tetragonal strontium manganese fluoride SrMn$_{2}$F$_{6}$ [P4$_{2}$/mnm] by ML-r2SCAN+U and HSE06 → ion-clamped dielectric constant 2.1
orthorhombic cesium cerium chromium oxide CsCeCrO$_{4}$ [Imma] by ML-r2SCAN+U and HSE06 → ion-clamped dielectric constant 4.3
cubic Bi$_{2}$S$_{3}$ (bismuth trisulfide) [I2$_{1}$3] by ML-r2SCAN → ε$_{elec}$ from r2SCAN 10
Ba2SrO3 [Immm] by ML-r2SCAN → ion-clamped dielectric constant 3.8
monoclinic K$_{2}$Li$_{5}$Ge$_{4}$O$_{10}$ [P2$_{1}$] by ML-r2SCAN → ion-clamped dielectric constant 3.0
monoclinic strontium gold rhodium oxide Sr$_{2}$AuRhO$_{6}$ [C2/m] by ML-r2SCAN and HSE06 → ion-clamped dielectric constant 6.2
monoclinic BaCaCrNbO$_{6}$ [Pc] by ML-r2SCAN+U and HSE06 → ion-clamped dielectric constant 4.7
monoclinic CaTlAg$_{2}$GeBSe$_{7}$ [C2] by ML-r2SCAN → ion-clamped dielectric constant 8
NaAlCr4S8 [Ibca] by ML-HSE06 → ion-clamped dielectric constant 7.0
BaCu(SO4)2 [C2/m] by ML-r2SCAN and PBEsol+U → ion-clamped dielectric constant 3.2
Ca2RuO5 [P212121] by ML-r2SCAN → ion-clamped dielectric constant 6.3
hexagonal sodium strontium arsenide NaSrAs [P6$_{3}$/mmc] by ML-r2SCAN → ε$_{elec}$ from r2SCAN 7.6
monoclinic lithium aluminum hafnium oxide Li$_{3}$AlHfO$_{5}$ [Cm] by ML-r2SCAN → ε$_{elec}$ from r2SCAN 3.4
monoclinic Cs2Na2CeSe4 [C2/m] by ML-r2SCAN → ε$_{elec}$ from r2SCAN 4.9
orthorhombic strontium magnesium uranium nitride Sr$_{2}$MgUN$_{4}$ [Pmmn] by ML-HSE06 → ion-clamped dielectric constant 5.9
KLi3Ti2F12 [R-3] by ML-r2SCAN → ion-clamped dielectric constant 2.2